| formula | symmetry | method | result |
|---|---|---|---|
| Al(111) on Ti2N(110) (anti-rutile structure) | - | ML-r²SCAN+rVV10 | spacing 1.63 Å |
| Co3NiAl4 | P4/mmm | ML-r2SCAN | reflectance (550 nm) 43.9 % |